To the reader: each result here is what a machine-learned model estimates the named functional would give, not a calculation or measurement. Some random noise has been added.

Estimated association energy (neutral pair from neutral constituents, positive if bound) for the complex formed by an interstitial Li atom and an interstitial Cr atom in rutile titanium dioxide (P4₂/mnm) (ML-estimated HSE): 0.4 eV.
The ML-estimated HSE pairing energy (isolated neutral defects minus neutral pair, positive if bound) for the defect formed when the V_Mo defect captures one zinc atom adsorbed on the sheet in monolayer MoS2 is 4.4 eV.
If ML-estimated HSE is used for F on O's site next to interstitial Hf in rutile GeO2 (P42/mnm), the resulting binding energy (positive if they attract) (between neutral defects) is about -1.3 eV.
The value we adopt for the ML-estimated HSE binding energy (cost of moving the two defects far apart, all species neutral) of a complex of substitutional antimony on the S site and an added copper atom on top of the layer at nearest-neighbour separation in monolayer WS2 is 1.5 eV.
Question: For bismuth on the selenium site adjacent to germanium on the tungsten site (Bi_Se–Ge_W) in 2H-tungsten diselenide, what is the association energy (positive means attraction) for neutral pair from neutral constituents in ML-estimated HSE? Answer: about 0.46 eV.
Q: What is the ML-estimated HSE binding energy (positive if they attract) (between neutral defects) for the Se(O)–Pdᵢ pair in antiferrodistortive strontium titanate? A: 0.41 eV.
For a pair made of substitutional W and substitutional In in carbon (C) (Fd-3m, #227), ML-estimated HSE gives the binding energy of the complex (> 0 is attractive) for neutral pair from neutral constituents as 0.9 eV.
ML-estimated HSE neutral-state binding energy for the indium-on-W substitution and bismuth on the Se sublattice in adjacent positions in the monolayer WSe2 lattice: 0.62 eV.
For the binding energy (positive if they attract) (between neutral defects) of a complex of a vacancy on the W sublattice and interstitial vanadium in 2H-WS2 (P6_3/mmc, no. 194), ML-estimated HSE yields 5.8 eV.
The ML-estimated HSE result for the complex binding energy for neutral defects (isolated defects minus complex) of a Te–vacancy defect pair (Te(O)–V(O)) in quartz-type germanium dioxide is 0.4 eV.
ML-estimated HSE | a Ca–Sb defect pair (Ca_{Be}–Sb_{O}) in wurtzite beryllium oxide (#186) | binding energy (positive if they attract) (between neutral defects) | -1.2 eV
The ML-estimated HSE association energy (positive if bound) for neutral defects for a substitutional Y impurity at the Ti site adjacent to a substitutional Na impurity at the Ti site in antiferrodistortive SrTiO3 is -1.25 eV.
Result for a C atom occupying an O lattice site neighboring interstitial Mo in rutile GeO<sub>2</sub> (#136), ML-estimated HSE level, E<sub>b</sub> (positive if bound) for neutral pair from neutral constituents: 5.2 eV.
